At the ML-r2SCAN+rVV10 level, C14H10Br3N5O4 (P-1) shows a hole mass of 7 m_e.
According to ML-r2SCAN, a film of crystalline RhZr on alumina (remark: a learned potential made the glass; this method failed a lab check) has an effective work function of 3.8 eV.
At the ML-r2SCAN+rVV10 level, rhombohedral AuO3 (R-3m) shows a predicted band gap of 0.0 eV.
At the ML-r2SCAN level, a rhombohedral Y2Ru3Cu(11-20) slab (R-3m) shows a work function of 3.7 eV.
At the ML-r2SCAN level, WNi4 on Si(110), with segregated Se shows an interface energy of -0.3 J/m².
According to ML-r2SCAN+rVV10, an orthorhombic Sr2Sb4Pb3S13(010) slab (Pccn) (from the bulk band edges) has an ionization potential of 5.0 eV.
At the ML-r2SCAN level, DyErNi2B8 (I4/mmm) shows a bulk modulus of 205 GPa.
At the ML-r2SCAN level, a neutral vacancy on the O sublattice (V(O)) in monoclinic CaNd3W4O12 (Pm) (at the O-rich extreme) shows a formation energy of 5.4 eV.
According to ML-r2SCAN, a neutral vacancy on the Li sublattice (v(Li)) in monoclinic LiVTe2 (C2/m) (at the Li-rich extreme) has a formation energy of 1.6 eV.
At the ML-r2SCAN+rVV10 level, single-layer titanium trisulfide supported on iridium(110) shows a unrelaxed work of separation of 3.1 J/m².
According to ML-r2SCAN, a film of Ta3Tl on hafnium silicate (remark: a learned potential made the glass) has a unrelaxed work of separation of 0.8 J/m².
According to ML-r2SCAN, a pair of Ag_Te and Te_Ag antisite defects in monoclinic Ag5TeSe6 (C2/m) (charge: 0) has an energy to exchange two nearby atoms of 0.4 eV.